Machine-learning estimates, not calculations

cubic Ca(111)/AlB2-type YSi$_{2}$(10$\bar{1}$1) interface by ML-predicted r2SCAN+rVV10 -> work of interfacial separation 1.57 J/m^2
hexagonal C(0001)/monoclinic Sr$_{2}$Ru$_{3}$O$_{10}$(100) interface by ML-predicted r2SCAN+rVV10 -> work of interfacial separation 0.38 J/m^2
trigonal Ni$_{2}$In$_{3}$(0001)/cubic SrPd$_{2}$(111) interface by ML-predicted r2SCAN+rVV10 -> work of interfacial separation 2.24 J/m^2
Pm-3m TmAu(111) on Cmce Ga(001) by ML-predicted r2SCAN+rVV10 -> work of interfacial separation 2.29 J/m^2